Calculated results with some random noise added

At the approximate HSE06 level, La at a site normally held by Hf with a single Si atom replacing Hf as its nearest neighbour in polar orthorhombic HfO2 (remark: the host may rearrange around La_Hf–Si_Hf(+1)) shows a transition level above valence band (+1/0) of 0.86 eV.
At the approximate HSE06 level, the C_O substitutional defect directly beside substitutional Hf on the Al site in alpha-Al2O3 (R-3c) (remark: C_O–Hf_Al(+4) may not be converged; the host may rearrange around C_O–Hf_Al(+4)) shows a transition level above valence band (+4/+3) of 2.34 eV.